Surrogate-model predictions for real and hypothetical materials

Crystal  Space group  Case  Functional  Remark  Result
fcc Ge  -  dilute Fe solute  ML-DFT (r2SCAN)  -  enthalpy of dissolution of the solute from its elemental form 1.16 eV
Pt3Sn(111) on TaN(001) (rock salt structure)  -  -  ML-r2SCAN+rVV10  this method failed a lab check  interfacial cleavage energy 3.08 J m⁻²
a-Ge0.8B0.2O1.9/GaN stack  -  -  ML-r2SCAN with hybrid band edges  a learned potential made the glass; this method failed a lab check  barrier height for electrons going from GaN to Ge0.8B0.2O1.9 1.41 eV
Lu2S11Ti4  C2/c  S-site vacancy  ML-hybrid DFT (HSE06)  further charges may be stable  (+1/0) defect level above the top of the valence band 1.51 eV
As4Se12W3  P31m  (0001) face  an ML model of the study of adsorption in HSE06 (starting from r2SCAN's structures)  -  OH adsorption energy (HSE06) 1.40 eV
Be2K2Na4O5  P4_2/mnm  O-site vacancy  ML-hybrid DFT (HSE06)  further charges may be stable  (+1/0) defect level above the top of the valence band 3.20 eV
Ba3S8V2  R-3m  -  ML-r2SCAN+rVV10  without LO-TO splitting  top zone-centre optical mode 521 cm⁻¹
SrF2(110) on cubic NbN(100)  -  -  ML-r2SCAN+rVV10  this method failed a lab check  work of separation (WoS) 0.78 J m⁻²